| crystal | method | remark | result |
|---|---|---|---|
| non-crystalline SiAlYOx (Si:Al:Y = 69:19:12) | ML-DFT (r2SCAN) | a learned potential made the glass | predicted energy gap including band tails 4.75 eV |
| non-crystalline AlLaSiSrOx (Al:La:Si:Sr = 43:36:12:9) | ML-hybrid DFT (HSE06) | a learned potential made the glass | predicted energy gap including band tails 5.28 eV |
| non-crystalline Si-Y-Sr-O-N (cation ratio Si:Y:Sr = 47:30:23, N/(N+O) = 0.31) | ML-hybrid DFT (HSE06) | a learned potential made the glass | predicted energy gap including band tails 4.08 eV |
| amorphous Ge11As7Se54Te28 | ML-r2SCAN+D3 | a learned potential made the glass | predicted bandgap energy with band tails omitted 1.34 eV |
| non-crystalline Ge–As–Te–Se (10 at.% Ge, 27 at.% As, 47 at.% Te and 16 at.% Se) | ML-r2SCAN+D3 | a learned potential made the glass | predicted bandgap energy with band tails omitted 1.14 eV |
| amorphous Al12Te9Ge59S20 | ML-hybrid DFT (HSE06) | a learned potential made the glass | predicted bandgap energy with band tails omitted 1.75 eV |
| amorphous Si43La40Ti17 oxynitride with 36% N | ML-hybrid DFT (HSE06) | a learned potential made the glass | predicted energy gap including band tails 3.52 eV |
| amorphous Al60Mg26Ti14 oxide | ML-hybrid DFT (HSE06) | a learned potential made the glass | predicted energy gap including band tails 4.58 eV |